# Output of a DFT surrogate for known or invented materials (not first-principles results)

Compound	Symmetry	Case	Theory	Surface energy [J m-2]
La₆RuRh₂Pd	#146	(011̄8) surface	ML-r²SCAN	0.8
RhNiMg₂	#225	(211) surface	ML-r2SCAN+rVV10	2.1
HfGeSb2	I-42d	(116) surface	ML-r2SCAN+rVV10	0.7
LaAlWO₆	#149	(112̄2) surface	ML-r²SCAN	1.0
In₄Cu₂Sn₃Se₉S₂	#2	(010) surface	ML-r2SCAN+rVV10	0.4
La₂Zn₃Rh	#69	(011) surface	ML-r²SCAN	1.0
TiMoB	#63	(201) surface	ML-r2SCAN+rVV10	3.3
Co₄₇NiGa₁₆	#42	(111̄) surface	ML-r²SCAN	2.0
NaLa₇Zr₆N₁₄	#148	(101̄7) surface	ML-r²SCAN	1.0
Rb₂PbGe	#88	(101) surface	ML-r²SCAN	0.2
Nb₂Mn₃Pt	#166	(011̄2) surface	ML-r²SCAN	2.3
RaSnS₃	#9	(130) surface	ML-r²SCAN	0.4
Pr₃RhTe₄	#160	(112̄3) surface	ML-r2SCAN+rVV10	0.8
Mg₂Zr₇	#162	(101̄2) surface	ML-r²SCAN	1.6
TiZn4Si6OsO19	C2/m	(40-1) surface	ML-r2SCAN+U	1.0
Li₆Zr₂UInN₇	#162	(101̄0) surface	ML-r²SCAN	0.9
La₄V₆Ge₇PRu₂	#26	(110) surface	ML-r²SCAN	1.4
Ta₃O₂Ge₄	#14	(302̄) surface	ML-r²SCAN	1.1
Ir₂SnGe	#59	(010) surface	ML-r²SCAN	1.5
BaBi6O	R-3m	(0001) surface	ML-r2SCAN+rVV10	0.3
LaRh₂	#227	(111) surface	ML-r²SCAN	1.5
Fe₇Ni₂	#63	(111) surface	ML-r²SCAN	2.5
Pd₂PtGe₄	#12	(101̄) surface	ML-r²SCAN	1.0
Y₄In₂O	#139	(112) surface	ML-r²SCAN	1.0